# Estimates from a network trained on simulations for real and hypothetical materials (not calculations)

formula, symmetry, method, estimated band gap [eV]
Zn3FeCr8O16, P1, ML-HSE06, 2.90
LaMg2Al9, R-3m, ML-HSE06, 0.00